HgZnS$_{2}$ in Cm, (010) facet, from the bulk band edges; ML-r2SCAN+rVV10; conduction band minimum below the vacuum level 5.07 eV
HfMoO$_{4}$ in C2/m, (31$\bar{1}$) facet, from the bulk band edges; ML-r2SCAN+U; conduction band minimum below the vacuum level 4.96 eV
SrMg$_{2}$Ga$_{2}$N$_{4}$ in C2/m, (31$\bar{2}$) facet, from the bulk band edges; ML-r²SCAN; conduction band minimum below the vacuum level 2.00 eV
BeZnGeO$_{3}$ in Pna2$_{1}$, (120) facet, from the bulk band edges; ML-r²SCAN; conduction band minimum below the vacuum level 2.60 eV
Li$_{5}$WO$_{4}$N in Cmc2$_{1}$, (530) facet, from the bulk band edges; ML-HSE06; conduction band minimum below the vacuum level 0.92 eV
Cu$_{3}$HfTi$_{2}$O$_{9}$ in P$\bar{3}$m1, (10$\bar{1}$2) facet, from the bulk band edges; ML-r²SCAN; conduction band minimum below the vacuum level 5.17 eV
SrFe$_{2}$O(BO$_{3}$)$_{2}$ in R32, (02$\bar{2}$1) facet, from the bulk band edges; ML-r2SCAN+U; conduction band minimum below the vacuum level 3.47 eV
Ag$_{2}$CuCoH$_{7}$ in C2/c, (20$\bar{1}$) facet, from the bulk band edges; ML-r2SCAN+U; conduction band minimum below the vacuum level 4.19 eV
BaCa2ZnO4 in Cmcm, (001) surface, from the bulk band edges; ML-r²SCAN; conduction band minimum below the vacuum level 0.97 eV
Fr2YInBr6 in Fm-3m, (331) surface, from the bulk band edges; ML-HSE06; conduction band minimum below the vacuum level 2.12 eV
HgCd$_{2}$Te$_{3}$ in Cc, (13$\bar{3}$) facet, from the bulk band edges; ML-HSE06; conduction band minimum below the vacuum level 4.61 eV
Ba$_{3}$Sc$_{4}$S$_{9}$ in R32, (0001) facet, from the bulk band edges; ML-HSE06; conduction band minimum below the vacuum level 1.50 eV
MgMnN2 in P63/mmc, (0001) surface, from the bulk band edges; ML-r²SCAN; conduction band minimum below the vacuum level 2.57 eV
Bi3Gd5O12 in I212121, (101) surface, from the bulk band edges; ML-r²SCAN; conduction band minimum below the vacuum level 2.05 eV
Sr$_{2}$Ge$_{7}$O$_{16}$ in P$\bar{4}$b2, (100) facet, from the bulk band edges; ML-HSE06; conduction band minimum below the vacuum level 3.73 eV
praseodymium oxide bromide (PrOBr) in P4/nmm, (103) facet, from the bulk band edges; ML-r²SCAN (remark: 4f levels left out); conduction band minimum below the vacuum level 1.76 eV